Surrogate-model predictions

Compound  Theory  Remark  Work of separation [J/m²]
FePt (001) (P4/mmm)/La (0001) (P6₃/mmc) interface  ML-predicted r²SCAN+rVV10  -  3.6
HfC (100) (Fm3̄m)/Bi (011̄2) (R3̄m) interface  ML-predicted r²SCAN+rVV10  -  1.3
CoGa (110) (Pm3̄m)/CaAg (010) (Cmcm) interface  ML-predicted r²SCAN+rVV10  -  1.9
Mo₂B (101) (I4/mcm)/Ca (100) (Fm3̄m) interface  ML-predicted r²SCAN+rVV10  -  2.2
K (110)/4H-structured SiC (101̄0) interface  ML-predicted r²SCAN+rVV10  this method failed its lab check  1.2
La (001)/WO₃ (1̄01) interface  ML-predicted r²SCAN+rVV10  this method failed a lab check: a work of adhesion's change between two substrates  2.2
TaSe₃ (001) (P2₁/m)/ZrSiS (001) (P4/nmm) interface  ML-predicted r²SCAN+rVV10  -  0.3
Pt (110) (Fm3̄m)/NiMnSb (110) (F4̄3m) interface  ML-predicted r²SCAN+rVV10  -  3.9
P63/mmc Tm(10-10) on C2/c Cu6Sn5(001)  ML-predicted r²SCAN+rVV10  -  2.9
LiRhO₂ (101̄4) (R3̄m)/RbMnF₃ (100) (Pm3̄m) interface  ML-predicted r²SCAN+rVV10  -  1.7
TbHg (100) (Pm3̄m)/ZnTe (110) (F4̄3m) interface  ML-predicted r²SCAN+rVV10  this method failed a lab check: work of separation  1.9
Ta₂Ni (110) (I4/mcm)/ScPt₃ (111) (Pm3̄m) interface  ML-predicted r²SCAN+rVV10  -  5.1